Surrogate-model predictions

* CuAu-I ordered InGaAs2 in P-4m2, Ta on Ga's site next to Ti on In's site, an ordered alloy: ML-hybrid DFT (HSE06) (remark: shallow levels aren't counted) transition level below conduction band (+3/+2) 0.5 eV
* rutile TiO₂ in No. 136, complex of Ti-site P and Ti on the O site: ML-hybrid DFT (HSE06) (remark: shallow levels aren't counted) transition level above valence band (+5/+3) 2.42 eV
* alpha-quartz SiO2 in P3221, C on Si's site next to interstitial Cr: estimated hybrid DFT (HSE06) (remark: shallow levels aren't counted) transition level below conduction band (+1/0) 3.36 eV
* 3C-SiC in F-43m, Fe on Si's site next to interstitial H: ML-predicted hybrid DFT (HSE06) binding energy (positive if they attract) (Fe_Si(0) + H_i(+1) → Fe_Si–H_i(+1)) 0.84 eV
* Si, complex of a substitutional Bi dopant and a substitutional Cl dopant: ML-hybrid DFT (HSE06) binding energy (positive if they attract) (Bi_Si(0) + Cl_Si(0) → Bi_Si–Cl_Si(0)) 1.62 eV
* rutile SnO2 in P42/mnm, Hf on Sn's site next to Mg on Sn's site: ML-estimated hybrid DFT (HSE06) binding energy (positive if they attract) (Hf_Sn(0) + Mg_Sn(0) → Hf_Sn–Mg_Sn(0)) 0.53 eV
* monoclinic ZrO₂ in No. 14, complex of Zr-site In and H in an interstitial position: ML-predicted hybrid DFT (HSE06) binding energy (positive if they attract) (In_Zr(0) + H_i(+1) → In_Zr–H_i(+1)) 0.25 eV
* Ir, interstitial F (Fᵢ) diffusion: estimated DFT (r2SCAN) migration barrier 1.18 eV
* ZnSe, complex of Zn-site B and Se-site F: surrogate hybrid DFT (HSE06) binding energy (positive if they attract) (B_Zn(+1) + F_Se(+1) → B_Zn–F_Se(+2)) 0.06 eV
* C in Fd-3m, S migration by the vacancy mechanism, diamond-cubic, on C's site, paired with a vacancy of C, charge -1: ML-estimated DFT (r2SCAN) migration barrier 7.33 eV
* monoclinic HfO₂ in No. 14, complex of Hf-site Be and O-site Se: estimated hybrid DFT (HSE06) binding energy (positive if they attract) (Be_Hf(-2) + Se_O(0) → Be_Hf–Se_O(-2)) 1.63 eV
* zinc-blende InP in F-43m, Si on In's site next to interstitial Ni: ML-predicted hybrid DFT (HSE06) (remark: shallow levels aren't counted) transition level above valence band (+2/+1) 0.03 eV
* HfZrO₄ in No. 7, complex of Zr-site Sc and Zr-site Ti, ordered arrangement of the alloy atoms: ML-hybrid DFT (HSE06) (remark: shallow levels aren't counted) transition level above valence band (+1/0) 0.61 eV
* ceria (CeO₂), complex of O-site C and O-site C: estimated hybrid DFT (HSE06) binding energy (positive if they attract) (C_O(0) + C_O(0) → C_O–C_O(0)) 3.52 eV
* β-Si₃N₄, interstitial Zn (Znᵢ) diffusion, 2+ charge state: ML-estimated hybrid DFT (HSE06) migration barrier 0.06 eV
* θ-Al₂O₃, interstitial N (Nᵢ) diffusion, 1+ charge state: ML-estimated hybrid DFT (HSE06) migration barrier 1.47 eV
* GaP, complex of Ga-site W and a P vacancy: ML-hybrid DFT (HSE06) binding energy (positive if they attract) (W_Ga(0) + v_P(-1) → W_Ga–v_P(-1)) 1.86 eV
* SiGe in F-43m, Fe migration by the interstitial mechanism, ordered zinc-blende, charge +2: ML-estimated DFT (r2SCAN) migration barrier 0.65 eV
* c-BN, complex of N-site O and B-site Ta: ML-estimated hybrid DFT (HSE06) (remark: shallow levels aren't counted) transition level above valence band (+3/+2) 2.01 eV
* GaN, complex of Ga-site Hf and a Ga self-interstitial: ML-hybrid DFT (HSE06) binding energy (positive if they attract) (Hf_Ga(+1) + Ga_i(+1) + 2 e⁻ → Hf_Ga–Ga_i(0)) 0.65 eV
* GaAs, complex of Ga-site Mo and Li in an interstitial position: ML-estimated hybrid DFT (HSE06) binding energy (positive if they attract) (between neutral defects) 0.74 eV
* GeO2 in P3121, Fe migration by the interstitial mechanism, α-quartz, charge +1: estimated hybrid DFT (HSE06) migration barrier 0.2 eV
* Pt, Ge–vacancy pair moving on the Pt sublattice: estimated DFT (r2SCAN) migration barrier 0.98 eV
* C-type Sc₂O₃, complex of Sc-site Ga and H in an interstitial position: estimated hybrid DFT (HSE06) binding energy (positive if they attract) (between neutral defects) 0.56 eV